Rough figures, taken from calculations and perturbed at random.

For the Ge vacancy in zinc-blende SiGe (chemically ordered alloy) (remark: v_Ge(+1) can rearrange into a lower defect; v_Ge(0) can rearrange into a lower defect; at or just beyond a band edge in HSE06), the approximate r2SCAN meta-GGA transition level above valence band (+1/0) is about 0.2 eV.
We consider the O–S complex (O_i–S_O) in β-gallium oxide (C2/m, monoclinic) (remark: S_O–O_i(+2) has rearranged away from the named sites), for which the approximate HSE06 hybrid DFT transition level above valence band (+2/0) is 2.06 eV.
Evaluating the transition level above valence band (+3/+2) for the N–Ba complex (N_O–Ba_Hf) in monoclinic hafnium oxide (P21/c, monoclinic) (remark: the host may rearrange around Ba_Hf–N_O(+3)) with approximate r2SCAN meta-GGA gives 0.51 eV.
Evaluating the transition level above valence band (-5/-6) for the Ta–N complex (Ta_Hf–N_O) in HfO2 (hafnium oxide) (Pca21, orthorhombic) (remark: some electrons of N_O–Ta_Hf(-5) may be the host's own; N_O–Ta_Hf(-5) may not be converged; some electrons of N_O–Ta_Hf(-6) may be the host's own; N_O–Ta_Hf(-6) may not be converged) with approximate PBE0 gives about 6.09 eV.
In approximate HSE06 hybrid DFT, the transition level above valence band (0/-1) associated with the O–Al complex (O_i–Al_Si) in 4H-silicon carbide is 1.55 eV.
Within approximate r2SCAN meta-GGA, the transition level above valence band (+3/+1) for the vacancy–N complex (V_P–N_P) in GaP (gallium phosphide) (remark: N_P–v_P can rearrange into a lower defect) comes to about -0.1 eV.
For Y at the Ti position in anatase titanium dioxide (I41/amd, tetragonal) (remark: the host may rearrange around Y_Ti(+1)), the approximate r2SCAN meta-GGA transition level above valence band (+1/0) is about 0.74 eV.
If approximate HSE06 hybrid DFT is used for the H–vacancy complex (H_i–V_Hf) in hafnon (hafnium silicate) (remark: the host may rearrange around v_Hf–H_i(+1)), the resulting transition level above valence band (+1/-1) is 0.91 eV.
For the transition level above valence band (+2/0) of the In–F complex (In_Zn–F_O) in ZnO (zinc oxide), approximate HSE06 hybrid DFT yields about 2.25 eV.
Q: What is the approximate HSE06 hybrid DFT transition level above valence band (0/-2) for P on Si's site next to P on Si's site in ZrSiO4 (I41/amd)? A: about 6.2 eV.
Question: For the Sb–Sb complex (Sb_Si–Sb_Si) in Si (silicon), what is the transition level above valence band (+1/0) in approximate HSE06 hybrid DFT? Answer: 1.49 eV.
Property: transition level above valence band (+2/0); system: the N–Mg complex (N_O–Mg_Hf) in HfZrO4 (HZO) (Pc, monoclinic, chemically ordered alloy) (remark: the host may rearrange around Mg_Hf–N_O(0)); approximate r2SCAN meta-GGA value: about 1.41 eV.
